Surrogate-model predictions

cubic YMg(100)/tetragonal CaMoO4(001) interface by ML-estimated r2SCAN+rVV10 (remark: this method failed a lab check: work of separation) => work of interfacial separation 3.54 J/m²